None of the values below was calculated or measured; each is a machine-learned estimate of what the named method would yield. Some random noise has been added.

With exchange and correlation described by ML-estimated r2SCAN, the interfacial work of separation for NiAl(110) on Ni2Si(210) (Co2Si structure) with 1.4e15 atoms/cm² of chlorine trapped beneath the film (remark: not checked against measurements) is 1.0 J/m2.
In ML-estimated r2SCAN+rVV10, the relaxed separation work associated with TiN(001) on MgTiO3(10-14) (ilmenite structure) with carbon impurities at 8.0e14 cm⁻² between them (remark: this method failed a lab check: a work of adhesion's change between two substrates) is 1.01 J/m2.
This section concerns Nb-terminated NbB2(0001) (aluminium diboride structure) covered first with oxygen at a dose of 2.8e14 cm^-2 and then with Sb(0001) (remark: not checked against measurements), whose relaxed interfacial work of separation in ML-estimated r2SCAN is 1.10 J/m2.
Turning to the interface between Co(0001) and ScPO4(100) (zircon structure) containing 6.6e14 atoms/cm² of chlorine (remark: this method failed a lab check: a work of adhesion's change between two substrates), the ML-estimated r2SCAN+rVV10 relaxed separation energy per unit area amounts to 0.33 J/m2.
[ML-estimated r2SCAN+rVV10] The relaxed work of separation for the CuPd(110)/MgF2(101) (rutile structure) interface after the addition of sulfur at a coverage of 0.19 ML (remark: this method failed a lab check: a work of adhesion's change between two substrates) is 0.4 J/m2.
If ML-estimated r2SCAN is used for C-terminated WC(0001) (tungsten carbide structure) covered first with sulfur at a dose of 5.3e14 cm^-2 and then with Ca(111) (remark: not checked against measurements), the resulting relaxed work of separation (impurity left on the energetically preferred surface) is 2.4 J/m2.
In ML-estimated r2SCAN+rVV10, the work of adhesion (energy per area to part the interface into relaxed surfaces, leaving the impurity where the energy is lower) associated with a film of Al(111) on AlF3(01-12) (rhombohedral trifluoride structure) with sulfur at a dose of 4.2e14 cm^-2 at the interface (remark: this method failed a lab check: a work of adhesion's change between two substrates) is about 0.4 J/m2.
For the Rh(111)/SrHfO3(001) (orthorhombic perovskite structure) junction incorporating 1/3 ML of nitrogen (remark: this method failed a lab check: a work of adhesion's change between two substrates), the ML-estimated r2SCAN+rVV10 work of separation (relaxed separated slabs minus the joined interface, per unit area, with the impurity on its preferred side) is 1.2 J/m2.
The ML-estimated r2SCAN+rVV10 prediction for the relaxed separation work of TiN(001) in contact with Al-terminated V2AlC(0001) (211 MAX structure) across an interface containing boron at 0.45 monolayer coverage (remark: this method has passed no lab check, and failed one on pairs that react) is 2.2 J/m2.
At the ML-estimated r2SCAN+rVV10 level, the relaxed film-substrate work of separation for Cu(111) in contact with Ni2Si(210) (Co2Si structure) across an interface containing 6.4e14 atoms/cm² of nitrogen (remark: this method has passed no lab check, and failed one on pairs that react) is about 2.6 J/m2.
ML-estimated r2SCAN+rVV10 predicts the work of separation (relaxed separated slabs minus the joined interface, per unit area, with the impurity on its preferred side) for the Cu(111)-on-CaO(001) (rock salt structure) interface carrying a sheet density of 1.1e15 sulfur atoms per cm² (remark: this method failed a lab check: a work of adhesion's change between two substrates) to be about 0.63 J/m2.
Evaluating the relaxed adhesion energy (work per area to split the interface, minimized over which surface keeps the impurity) for the interface between Fe(110) and ZnF2(110) (rutile structure) containing magnesium at an areal density of 9.7 nm^-2 (remark: not checked against measurements) with ML-estimated r2SCAN gives 0.4 J/m2.
The short answer is that the ML-estimated r2SCAN+rVV10 relaxed separation work for the Sb(0001)/NiSi(011) (MnP structure) stack with an amount of sulfur equivalent to 1.67 ML between the layers (remark: this method has passed no lab check, and failed one on pairs that react) is 0.5 J/m2.
For the Mo(110)-on-TaN(001) (rock salt structure) interface carrying chlorine at 10.4 atoms per nm² (remark: not checked against measurements), the work of separation (relaxed, with the impurity staying on whichever surface gives the lower energy) at the ML-estimated r2SCAN level of theory is 1.0 J/m2.
The ML-estimated r2SCAN functional places the work of separation after relaxation for Ta(110) on TiB(101) (FeB structure) with titanium at 0.22 monolayer coverage trapped beneath the film (remark: not checked against measurements) at 4.2 J/m2.
